Estimates from a network trained on simulations for real and hypothetical materials (not first-principles results):

[ML-r2SCAN meta-GGA] La4SiTe2S [P2/m]: ω_p = 3.0 eV
[ML-r2SCAN+rVV10] amorphous Si34Ga15Te27Se24 (remark: a learned potential made the glass): E_form = -0.2 eV per atom
[ML-r2SCAN+rVV10 with HSE06 band edges] Fe(110) on Li3PO4(110) (lithiophosphate structure): E_c − E_F at the interface = 4.2 eV
[ML-HSE06 on a learned potential's paths] B₄CO₄ [I4̄, no. 82], boron vacancy migration, ion charge: 3, path: the easiest: migration energy ΔE_m = 2.5 eV
[ML-r2SCAN+rVV10 with HSE06 band edges] SnSe(100) (Pnma) with an Al₂TiO₅(010) (Cmcm) overlayer: hole barrier from the film into the substrate = -4.1 eV
[ML-r2SCAN meta-GGA] Sr₂Sc₂O₅ [P2/c, no. 13]: conduction-band effective mass = 1.0 m_e
[ML-r2SCAN meta-GGA] MgPaAsC (001) surface [Cc, no. 9]: E_vac − E_VBM = 4.1 eV
[ML-r2SCAN meta-GGA] amorphous Al61La30Si9 oxide (remark: a learned potential made the glass): E_form = -3.3 eV per atom
[ML-r2SCAN+rVV10] CdTe(111)B (F4̄3m)/YN(100) (Fm3̄m) interface (remark: this method failed a lab check): ideal work of separation (W_sep) = 0.9 J/m^2
[ML-r2SCAN meta-GGA] Sr₃Sc₂Si₃O₁₂ [Ia3̄d, no. 230], evaluated at temperature T = 300 K: isotopically pure lattice thermal conductivity = 6 W/(m·K)
[ML-r2SCAN meta-GGA] CaRuBr₆ [P312, no. 149]: enthalpy of formation = -1.0 eV per atom
[ML-HSE06, on the structure from r2SCAN+U] FeAsO₄ [R3m, no. 160]: high-frequency relative permittivity = 3.4
[ML-r2SCAN meta-GGA] VMoAlC [P63mc]: ω_p = 4.1 eV
[ML-r2SCAN meta-GGA] CoCuGa₃ [P3m1, no. 156]: enthalpy of formation = -0.2 eV per atom
[ML-r2SCAN+U] Ba₂Sn₂O₇ [Imma, no. 74], evaluated at temperature T = 300 K: isotopically pure lattice thermal conductivity = 2.6 W/(m·K)
[ML-r2SCAN+rVV10] K₄Sr₂SiP₄ [Cc, no. 9]: bulk modulus B_0 = 31 GPa
[ML-r2SCAN meta-GGA] ordered Rb₀.₄Na₀.₆LuO₂ [R3̄m, no. 166]: hole effective mass m_h* = 2.5 m_e
[ML-r2SCAN meta-GGA] Ni2GaY [Fm-3m], (110) surface: vacuum work function = 3.3 eV
[ML-GGA-PBEsol] Nd₂ZnGa₃ [Imm2, no. 44]: G-modulus = 51 GPa
[ML-r2SCAN with HSE06's shift] amorphous As17S83 (remark: a learned potential made the glass; this method failed a lab check): estimated Tauc gap = 2.3 eV
[an ML model of a learned potential] amorphous Ta49As47Ti4 oxide: mass density (ρ) = 5.1 g cm⁻³
[ML-HSE06 hybrid DFT] amorphous Ge28Sb8Te64 (remark: a learned potential made the glass): estimated band gap excluding tail states = 1.2 eV
[ML-r2SCAN meta-GGA] NiAl/Cd₂SeTe(110): γ_int = 1.3 J/m^2
[ML-r2SCAN meta-GGA] amorphous SiO₂/HfO₂ with a mixed-oxide dipole layer (50% Al, 50% Ga) (remark: a learned potential made the glass; this method failed a lab check; the HfO2 is largely crystalline): threshold-voltage change (ΔV_TH) = 0.17 V